Approximate values from a learned model for known or invented materials (not calculations)

We ran ML-r²SCAN on Ta8Cr3Fe2C6N2 [C2/m] and found that its perceptual lightness L* is 77.7.
When Y8Zn2Ga [C2/m] is calculated with ML-r²SCAN, the perceptual lightness L* is 78.6.
We ran ML-r²SCAN on InGa4Pd16Pt [P-6m2] and found that its perceptual lightness L* is 82.3.
We ran ML-r2SCAN+rVV10 on AgIrCl6 [F-43m] and found that its perceptual lightness L* is 39.1.
When Mo4Rh5Zn [P4/mmm] is calculated with ML-r²SCAN, the perceptual lightness L* is 84.7.
When InMg2Ni3 [P-6m2] is calculated with ML-r²SCAN, the perceptual lightness L* is 76.1.
We ran ML-r2SCAN+rVV10 on Rb2AgAuCl6 [Fm-3m] and found that its perceptual lightness L* is 41.5.
When LaHfAu4 [Pmmm] is calculated with ML-r²SCAN, the perceptual lightness L* is 76.1.
We ran ML-r²SCAN on Ti4InC2 [R-3m] and found that its perceptual lightness L* is 73.4.
We ran ML-r²SCAN on Ba8MgZn5SnPt4 [Pmmn] and found that its perceptual lightness L* is 76.2.
We ran ML-r²SCAN on Pt3Ga [I4/mcm] and found that its perceptual lightness L* is 82.1.
When Ba2Ga3Ge [P3m1] is calculated with ML-r²SCAN, the perceptual lightness L* is 69.4.